Approximate values from a learned model for real and hypothetical materials (not simulated directly).

1. Ba3YScSe6 (space group R-3c), (01-12) surface, from the bulk band edges: ML-r²SCAN+rVV10 electron affinity 2.42 eV